Rough figures, taken from calculations and perturbed at random.

The value we adopt for the approximate r2SCAN meta-GGA free energy of segregation to grain boundaries of Ca in Ta at 900 K is -1.0 eV.
Question: For Pd in Rh at 450 K, what is the free energy of segregation to grain boundaries in approximate r2SCAN meta-GGA? Answer: about -0.1 eV.
Approximate r2SCAN meta-GGA predicts the free energy of segregation to grain boundaries for Te in the Mo matrix (T = 500 K) to be about -1.1 eV.
Density functional theory with approximate r2SCAN meta-GGA puts the free energy of segregation to grain boundaries for Br in the Au matrix (T = 600 K) at about -0.8 eV.
Within approximate r2SCAN meta-GGA, the free energy of segregation to grain boundaries for Nb in hcp Co at 850 K comes to about -0.31 eV.
Result for Mn in the Co matrix (T = 400 K), approximate r2SCAN meta-GGA level, free energy of segregation to grain boundaries: about -0.3 eV.
Property: free energy of segregation to grain boundaries; system: Na in Ir at 700 K; approximate r2SCAN meta-GGA value: about -0.80 eV.
When Ni in the Al matrix (T = 500 K) is treated with approximate r2SCAN meta-GGA, the free energy of segregation to grain boundaries is about -0.7 eV.
Within approximate r2SCAN meta-GGA, the free energy of segregation to grain boundaries for Zr in the Al matrix (T = 450 K) comes to about -0.67 eV.
